Rough figures, taken from calculations and perturbed at random

compound & space group & case & method & remark & result \\
\hline
4H-SiC & - & N on C's site next to S on C's site & approximate HSE06 & - & position of the +2/+1 level above the VBM 1.56 eV \\
α-Al2O3 & R-3c & Si on the Al sublattice with a single Al vacancy as its nearest neighbour & approximate HSE06 & Si_Al–v_Al can rearrange into a lower defect & transition level above valence band (+1/0) 1.3 eV \\